ML-r2SCAN+rVV10 gives In0.63W0.18Zn0.13Sn0.06O1.735 glass (remark: a learned potential made the glass) a density of 6.85 g/cm^3.
ML-r2SCAN+rVV10 predicts that lanthanum zirconium boron oxynitride glass (Zr/(La+Zr+B) = 0.25, B/(La+Zr+B) = 0.04, N/(N+O) = 0.51) (remark: a learned potential made the glass) has a density of 5.91 g/cm^3.
ML-r2SCAN+rVV10 predicts that amorphous C39In33Mg19Si9 oxide (remark: a learned potential made the glass) has a density of 4.49 g/cm^3.
ML-r2SCAN+rVV10 gives B0.77Ge0.17In0.06O1.59 glass (remark: a learned potential made the glass) a density of 2.54 g/cm^3.